A fitted model's guesses for possibly hypothetical materials

Calculations on C12H18N2O3S (P-1) with ML-hybrid DFT (HSE06) yield an estimated band gap of 4.55 eV. With ML-hybrid DFT (HSE06), we obtain for Cs2Hg3F8 (C2/m) an estimated band gap of 3.88 eV.